# Estimates from a network trained on simulations for real and hypothetical materials (not first-principles results)

Task: estimate the ML-hybrid DFT (HSE06) result for Mo2O3(PO4)2 (Pnma).
Answer: predicted VBM–CBM gap 4.01 eV

Q: What does ML-hybrid DFT (HSE06) give for InSe2 (Cmcm)?
A: The predicted VBM–CBM gap is 0.00 eV.

Q: What does ML-DD-RSH-CAM with spin-orbit coupling give for TlCd3TiTa3O14 (R-3m)?
A: The predicted VBM–CBM gap is 3.69 eV.

Q: What does ML-hybrid DFT (HSE06) give for AcAl3O6 (C2/c)?
A: The predicted VBM–CBM gap is 5.62 eV.

Q: What does ML-hybrid DFT (HSE06) give for SbAsTe2S (R3m)?
A: The predicted VBM–CBM gap is 0.69 eV.

Task: estimate the ML-hybrid DFT (HSE06) result for BaAg2SnSe4 (Ama2).
Answer: predicted VBM–CBM gap 1.57 eV

Q: What does ML-hybrid DFT (HSE06) give for Rb2Se5 (C2/m)?
A: The predicted VBM–CBM gap is 1.34 eV.

Task: estimate the ML-hybrid DFT (HSE06) result for K2Sc2AlMo4N7 (P4/nmm).
Answer: predicted VBM–CBM gap 0.00 eV

Task: estimate the ML-hybrid DFT (HSE06) result for CaLaGaMoO6 (Pc).
Answer: predicted VBM–CBM gap 1.77 eV

Task: estimate the ML-hybrid DFT (HSE06) result for Li3IrH6 (Pnma).
Answer: predicted VBM–CBM gap 4.52 eV

Task: estimate the ML-hybrid DFT (HSE06) result for Na2ZrSi2O7 (P-1).
Answer: predicted VBM–CBM gap 6.43 eV

Q: What does ML-hybrid DFT (HSE06) give for Ni2Ge (P4/nmm)?
A: The predicted VBM–CBM gap is 0.00 eV.